Estimates from a network trained on simulations for real and hypothetical materials:

Calculations on the (10-1) surface of MgRe3Si10P11 in P21 with ML-RPBE yield an adsorption energy of N by RPBE of -0.2 eV. Calculations on the (010) surface of Cu2Li7Si3 in P-1 with an ML model of the study of adsorption in HSE06 (starting from r2SCAN's structures) yield an adsorption energy of H by HSE06 of -0.4 eV. Calculations on a (001)-oriented surface of orthorhombic Ga3Sr4Y in Pmm2, No. 25 with ML-RPBE yield an adsorption energy of N by RPBE of -0.8 eV. Calculations on the (110) surface of Fe2GaGe in Fm-3m with ML-DFT (r2SCAN) yield an adsorption energy of H by r2SCAN of -0.4 eV. With an ML model of the study of adsorption in HSE06+D4 (starting from r2SCAN+rVV10's structures), we obtain for a (110)-oriented surface of cubic ordered Mg0.5Zn0.5Cu in Fm-3m, No. 225 an adsorption energy of CO by HSE06+D4 of -0.9 eV. Calculations on a (01-15)-oriented surface of rhombohedral C5Ta9 in R-3m, No. 166 with ML-RPBE yield an adsorption energy of C by RPBE of 0.3 eV. Calculations on the (331) surface of Er2OsPd in Fm-3m with an ML model of the study of adsorption in HSE06+D4 (starting from r2SCAN's structures) yield an adsorption energy of CO by HSE06+D4 of -3.0 eV. Calculations on a (11-1)-oriented surface of monoclinic AgGa5Zn in C2/c, No. 15 with ML-RPBE yield an adsorption energy of H by RPBE of 0.4 eV. With an ML model of the study of adsorption in HSE06+D4 (starting from r2SCAN+rVV10's structures), we obtain for the (0001) surface of Hf2TiZn6 in P6/mmm an adsorption energy of H2O by HSE06+D4 of -1.1 eV. With ML-RPBE, we obtain for the (0001) surface of Cu3Ru in P-6m2 an adsorption energy of H by RPBE of -0.2 eV. With ML-RPBE, we obtain for a (101)-oriented surface of tetragonal Al8Rh in I4/mmm, No. 139 an adsorption energy of OH by RPBE of -1.2 eV. With an ML model of the study of adsorption in HSE06 (starting from r2SCAN+rVV10's structures), we obtain for a (10-11)-oriented surface of rhombohedral SiTeY2 in R-3m, No. 166 an adsorption energy of S by HSE06 of -2.3 eV. With ML-RPBE, we obtain for a (103)-oriented surface of orthorhombic Ba6MgSi2 in Immm, No. 71 an adsorption energy of N by RPBE of -1.1 eV. With ML-DFT (r2SCAN), we obtain for a (11-22)-oriented surface of hexagonal Ac9Fe3Mg7Si11 in P-6m2, No. 187 an adsorption energy of H by r2SCAN of -0.9 eV. With ML-RPBE, we obtain for a (10-14)-oriented surface of rhombohedral Sc2SeSn in R-3m, No. 166 an adsorption energy of O by RPBE of -1.0 eV. With ML-DFT (r2SCAN), we obtain for a (131)-oriented surface of orthorhombic Mg2N5Sc3 in Cmmm, No. 65 an adsorption energy of H by r2SCAN of -1.5 eV.